According to ML-r2SCAN with HSE06's shift, a-Si₁₈.₂Al₁₀.₉Zr₇.₃O₅₆.₇N₇ (remark: a learned potential made the glass; this method failed a lab check) has an estimated Tauc bandgap Eg of 4.83 eV.

At the ML-r2SCAN with HSE06's shift level, amorphous Si27B27Hf23Ca23 oxide (remark: a learned potential made the glass; this method failed a lab check) shows an estimated Tauc bandgap Eg of 6.23 eV.

According to ML-r2SCAN with HSE06's shift, amorphous Ge14Te30S28Se28 (remark: a learned potential made the glass; this method failed a lab check) has an estimated Tauc bandgap Eg of 1.10 eV.

At the ML-r2SCAN with HSE06's shift level, a-Ti₁₇.₂La₁₃.₅Al₅.₉O₆₃.₄ (remark: a learned potential made the glass; this method failed a lab check) shows an estimated Tauc bandgap Eg of 4.48 eV.

According to ML-r2SCAN with HSE06's shift, a-Sn₁₅.₂Ta₁₃.₄Si₂.₅O₆₈.₉ (remark: a learned potential made the glass; this method failed a lab check) has an estimated Tauc bandgap Eg of 4.01 eV.

According to ML-r2SCAN with HSE06's shift, a-GaSiAsSe (atomic ratio Ga:Si:As:Se = 8:37:21:34) (remark: a learned potential made the glass; this method failed a lab check) has an estimated Tauc bandgap Eg of 1.56 eV.

According to ML-r2SCAN with HSE06's shift, a-Si₂₆B₇.₅Li₂.₁O₆₄.₃ (remark: a learned potential made the glass; this method failed a lab check) has an estimated Tauc bandgap Eg of 7.95 eV.

According to ML-r2SCAN with HSE06's shift, amorphous Al53Hf35Y12 oxide (remark: a learned potential made the glass; this method failed a lab check) has an estimated Tauc bandgap Eg of 5.80 eV.

According to ML-r2SCAN with HSE06's shift, a-Ta₃₁.₁Ti₁.₆O₃₉.₇N₂₇.₆ (remark: a learned potential made the glass; this method failed a lab check) has an estimated Tauc bandgap Eg of 3.26 eV.

At the ML-r2SCAN with HSE06's shift level, a-Zr₂₄.₃Si₆.₈Bi₂.₇O₆₆.₂ (remark: a learned potential made the glass; this method failed a lab check) shows an estimated Tauc bandgap Eg of 4.84 eV.

According to ML-r2SCAN with HSE06's shift, a-Hf₂₄.₁Sr₁₂Al₁.₅O₆₂.₄ (remark: a learned potential made the glass; this method failed a lab check) has an estimated Tauc bandgap Eg of 5.52 eV.

At the ML-r2SCAN with HSE06's shift level, a-SiTeSe (atomic ratio Si:Te:Se = 14:62:24) (remark: a learned potential made the glass; this method failed a lab check) shows an estimated Tauc bandgap Eg of 0.77 eV.

According to ML-r2SCAN with HSE06's shift, a-Ti₂₈.₇Zr₄.₇O₆₆.₇ (remark: a learned potential made the glass; this method failed a lab check) has an estimated Tauc bandgap Eg of 4.04 eV.

According to ML-r2SCAN with HSE06's shift, a-CuSeS (atomic ratio Cu:Se:S = 21:60:19) (remark: a learned potential made the glass; this method failed a lab check) has an estimated Tauc bandgap Eg of 1.29 eV.

At the ML-r2SCAN with HSE06's shift level, amorphous Zr51Pb34Ta15 oxide (remark: a learned potential made the glass; this method failed a lab check) shows an estimated Tauc bandgap Eg of 3.75 eV.

According to ML-r2SCAN with HSE06's shift, a-Ta₁₆.₂Te₉.₂La₆.₃O₆₈.₃ (remark: a learned potential made the glass; this method failed a lab check) has an estimated Tauc bandgap Eg of 4.23 eV.

According to ML-r2SCAN with HSE06's shift, amorphous Zr40Al34Hf26 oxynitride with 15% N (remark: a learned potential made the glass; this method failed a lab check) has an estimated Tauc bandgap Eg of 4.09 eV.

At the ML-r2SCAN with HSE06's shift level, a-GaTeSe (atomic ratio Ga:Te:Se = 6:78:16) (remark: a learned potential made the glass; this method failed a lab check) shows an estimated Tauc bandgap Eg of 0.58 eV.

According to ML-r2SCAN with HSE06's shift, amorphous Hf92Mg8 oxide (remark: a learned potential made the glass; this method failed a lab check) has an estimated Tauc bandgap Eg of 5.50 eV.

According to ML-r2SCAN with HSE06's shift, a-Si₂₂.₉Nb₅.₆B₂.₇Bi₂O₆₆.₈ (remark: a learned potential made the glass; this method failed a lab check) has an estimated Tauc bandgap Eg of 4.82 eV.

According to ML-r2SCAN with HSE06's shift, a-SnGeSiTe (atomic ratio Sn:Ge:Si:Te = 9:11:28:52) (remark: a learned potential made the glass; this method failed a lab check) has an estimated Tauc bandgap Eg of 0.82 eV.

According to ML-r2SCAN with HSE06's shift, a-SnSiTeSe (atomic ratio Sn:Si:Te:Se = 26:45:20:9) (remark: a learned potential made the glass; this method failed a lab check) has an estimated Tauc bandgap Eg of 0.60 eV.

At the ML-r2SCAN with HSE06's shift level, a-Ba₂₈.₈Al₁₆.₉O₅₄.₂ (remark: a learned potential made the glass; this method failed a lab check) shows an estimated Tauc bandgap Eg of 4.46 eV.

According to ML-r2SCAN with HSE06's shift, a-SnGeTeSe (atomic ratio Sn:Ge:Te:Se = 12:23:41:24) (remark: a learned potential made the glass; this method failed a lab check) has an estimated Tauc bandgap Eg of 0.57 eV.